Output of a DFT surrogate for materials that may not exist.

| formula | symmetry | system | theory | remark | result |
|---|---|---|---|---|---|
| Rb$_2$AsOF$_5$(1 0 1) | I4mm, no. 107 | - | ML-DFT-r2SCAN | - | surface energy 0.18 J/m² |
| Sr$_{0.8}$Nb$_{0.2}$O$_{1.3}$/Ga$_2$AsP | - | - | ML-r2SCAN with hybrid band edges | a learned potential made the glass; this method failed a lab check | electron barrier 1.05 eV |
| Rb$_4$B$_6$O$_{12}$(TeO$_6$)(TeO$_3$)$_2$ | R$\bar{3}$c, no. 167 | - | ML-DFT-HSE06 | - | estimated band gap 4.40 eV |
| Ti4NbMn5 | P4/mmm | - | ML-DFT-r2SCAN | - | shear modulus 63 GPa |
| TiZr$_{12}$As$_3$ | P4/nmm, no. 129 | - | ML-DFT-r2SCAN | - | energy of formation -0.48 eV per atom |
| Mg$_2$Zr$_5$Cd$_3$In$_{10}$N$_{20}$ | I$\bar{4}$2m, no. 121 | - | ML-r2SCAN, quasi-harmonic to first order | - | mean linear thermal expansion at 300 K by r2SCAN 4.1 10⁻⁶/K |
| SrTiGeO4 | Pnma | - | ML-DFT-HSE06 | - | estimated band gap 3.14 eV |
| Tl$_4$PbSe$_3$(1 0 2) | P4/ncc, no. 130 | - | ML-DFT-r2SCAN | - | surface energy 0.19 J/m² |
| 1L-α-In$_2$Se$_3$ (octahedral In down) in contact with Os(0001) | - | - | ML-r2SCAN+rVV10 | - | unrelaxed work of separation 2.54 J/m² |
| Rb6MgSe4 | P-1 | - | ML-r2SCAN+rVV10 | - | hole mass 8.3 m_e |
| Be2Ni3Ho | Pnma | (201) surface plane | an ML model of the study of adsorption in HSE06+D4 (starting from r2SCAN's structures) | - | adsorption energy of S by HSE06+D4 -3.06 eV |
| MgNi$_6$HgO$_{12}$ | P$\bar{3}$m1, no. 164 | - | ML-DFT-HSE06 | - | estimated band gap 1.31 eV |
| YMgZn | Cm, no. 8 | - | ML-DFT-r2SCAN | - | bulk modulus 56 GPa |
| TiAl$_2$ | Fd$\bar{3}$m, no. 227 | - | ML-r2SCAN, from the Fermi surface | - | mean plasma frequency 2.24 eV |
| Zn$_2$I$_3$Cl$_3$(1 0 1) | C2, no. 5 | - | ML-DFT-r2SCAN | - | ionization potential 6.47 eV |
| Fe$_3$Al$_4$N$_5$ | C222, no. 21 | - | ML-DFT-r2SCAN | - | bulk modulus 189 GPa |